# A fitted model's guesses for possibly hypothetical materials

[ML-r2SCAN+rVV10 with HSE06 band edges] YH2 (111) [Fm-3m] contact to 6H SiC (10-10) (remark: this method failed a lab check): n-type Schottky barrier height = 1.46 eV
[ML-DFT-r2SCAN] Tc3Ni/HfO2 (remark: a learned potential made the glass): work of separation with slabs frozen at the interface geometry = 2.39 J/m2
[ML-DFT-HSE06] Cs3 F9 Mg2 Pb1 [P-3m1]: predicted VBM–CBM gap = 6.59 eV
[ML-r2SCAN+rVV10 with HSE06 band edges] Al3 Bi1 Te6 [P-31m], point defect Vac_Bi (remark: further charges may be stable): (0/-) CTL above the VBM = 0.36 eV
[ML-r2SCAN+rVV10] monolayer WSSe (Se side down)/Pd (100): unrelaxed interfacial cleavage energy = 1.32 J/m2
[an ML model of a dielectric-dependent hybrid + spin-orbit coupling] BaSn0.25Ti0.75O3–PbHf0.25Ti0.75O3 heterointerface grown on Ca0.5Pb0.5HfO3(001) (remark: this method failed a lab check): valence-band offset (BaSn0.25Ti0.75O3 minus PbHf0.25Ti0.75O3) = -0.97 eV
[ML-r2SCAN+rVV10] Ag1 In2 La1 S4 Sr1 Te2 [P2/c]: hole mass = 0.88 m₀
[an ML model of a dielectric-dependent hybrid + spin-orbit coupling] SrSn0.75Ti0.25O3/SrSnO3 on KNbO3(001) (remark: this method failed a lab check): valence-band offset (SrSn0.75Ti0.25O3 minus SrSnO3) = 0.28 eV